Formula & Theory & Remark & Interfacial work of separation [J/m²] \\
\hline
TiAl(101) on TiC(110) (rock salt structure) & ML-r2SCAN+rVV10 & this method failed a lab check & 4.8 \\
Rh(111) on OsO2(110) (rutile structure) & ML-r2SCAN+rVV10 & this method failed a lab check & 2.4 \\
film of Ga(010) on baddeleyite-type HfO2(−111) & ML-r2SCAN+rVV10 & this method failed a lab check & 0.9 \\
film of Os(0001) on C-terminated Ti3AlC(001) & ML-r2SCAN+rVV10 & this method failed a lab check & 4.7 \\
film of CuAu(101) on Ti2N(101) & ML-r2SCAN+rVV10 & this method failed a lab check & 2.9 \\
Sn(100) on YOF(0001) (rhombohedral oxyfluoride structure) & ML-r2SCAN+rVV10 & this method failed a lab check & 0.3 \\
film of Rh(111) on LiGaO2(010) & ML-r2SCAN+rVV10 & this method failed a lab check & 1.6 \\
film of Ca(111) on V-terminated VB2(0001) & ML-r2SCAN+rVV10 & this method failed a lab check & 2.3 \\